| Compound | Symmetry | Theory | SOC-corrected r2SCAN band gap [eV] |
|---|---|---|---|
| Nb2 P2 S11 Tl2 | P2_1/m, #11 | ML-r²SCAN with spin–orbit coupling | 1.49 |